# Output of a DFT surrogate for possibly hypothetical materials

Calculations on Geᵢ in distrontium germanide in Pnma, No. 62 with ML-r2SCAN with HSE06 band edges (remark: further charges may be stable) yield a (-1/0) defect level above the top of the valence band of 0.57 eV.